Surrogate-model predictions

[surrogate r2SCAN+rVV10] Bi₂GeO₅ (100)/CdCN₂ (112̄0): work of separation = 1.23 J/m^2
[surrogate r2SCAN+rVV10] YCu₅ (101̄0)/cubic GeTe (111) (remark: this method failed a lab check: work of separation): work of separation = 2 J/m^2
[surrogate r2SCAN+rVV10] ZrNi₃ (101̄1)/SiO₂ (001) (P4₁2₁2) (remark: this method failed a lab check: work of separation): work of separation = 2.74 J/m^2
[surrogate r2SCAN+rVV10] CoGa₃ (001)/Sr₂TiO₄ (001) (remark: this method failed a lab check: work of separation): work of separation = 0.97 J/m^2
[surrogate r2SCAN+rVV10] LaPd₃ (100)/HfW₂ (100): work of separation = 4.73 J/m^2
[surrogate r2SCAN+rVV10] Hf₅Ge₃ (101̄0)/Rb₂Se (110) (remark: this method failed a lab check: work of separation): work of separation = 1.03 J/m^2
[surrogate r2SCAN+rVV10] P63/mcm Y5Ge3(10-10) on C2/m HgCdO2(100) (remark: this method failed a lab check: work of separation): work of separation = 4.01 J/m^2
[surrogate r2SCAN+rVV10] NbSb₂ (101̄)/tetragonal MoO₂ (001): work of separation = 1.07 J/m^2